| Formula | Method | Remark | Energy of formation (E_form) [eV/atom] |
|---|---|---|---|
| non-crystalline Si0.65Y0.25Ta0.1O1.925 | ML-r2SCAN | a learned potential made the glass | -3.1 |